Source of all values: a machine-learned model estimating the named method's output, not calculations or measurements. Some random noise has been added.

Using surrogate r2SCAN, we find that the work of separation after relaxation for a layer of Nb(110) on a substrate of SrO-ended SrTiO3(001) (cubic perovskite structure) with C impurities at 9.9e14 cm⁻² sandwiched between them (remark: not checked against measurements) is 1.16 J/m2.
Within the surrogate r2SCAN approximation, the dopant segregation energy (positive if the dopant prefers the semiconductor interior to every interface site) for a single Zr interstitial at the interface of GdSi2 on Si(110) (remark: an idealized interface) takes the value about -3.3 eV.
Surrogate r2SCAN | one Co atom in an interstitial position where Er3Si5 meets Si(110) (remark: an idealized interface) | dopant segregation energy (positive if the dopant prefers the semiconductor interior to every interface site) | -2.2 eV
Modelling the first-neighbour pair formed by Ca at a site normally held by Te and the Sb_Mo substitutional defect in monolayer MoTe2 (remark: all defects neutral) with surrogate HSE06, one finds that the pairwise binding energy is 2.02 eV.
If you need the incremental binding energy (separate cluster and interstitial minus the combined complex, all neutral) for one Ag atom in an interstitial position bound to a cluster of three Al substituted next to a vacancy in silicon, surrogate HSE06 gives 3.0 eV.
Our surrogate HSE06 estimate of the neutral-interstitial binding energy for a single O interstitial attached to the SiV cluster in germanium is 2.68 eV.
If surrogate HSE06 is used for the first-neighbour pair formed by the As-on-Te substitution and Zr on the Te sublattice in monolayer MoTe2, the resulting neutral complex binding energy is 0.6 eV.
The surrogate r2SCAN bulk-to-interface transfer energy (dopant energy at the best interface site minus that in the semiconductor) for the Al_Si substitutional defect at the interface between amorphous Y0.8Al0.2O1.5 and Si(001) (remark: an idealized interface; a learned potential made the glass) is about -1.09 eV.
Evaluating the separation energy per unit area (after relaxation, impurity kept on the side that minimizes the energy) for the Re(0001)/anti-anatase-type Mo2N(001) junction incorporating N impurities at 1.1e15 cm⁻² (remark: not checked against measurements) with surrogate r2SCAN gives about 3.2 J/m².
Based on surrogate r2SCAN, the interface segregation energy (lowest-energy interface site minus semiconductor bulk site) for an interstitial N atom at the junction of Lu5Si3 and Si(001) (remark: an idealized interface) is estimated at about -2.1 eV.
